Crystal & Symmetry & Case & Method & WF [eV] \\
\hline
Y7Co2Te2 & Imm2 & (110) surface & ML-r2SCAN & 3.2 \\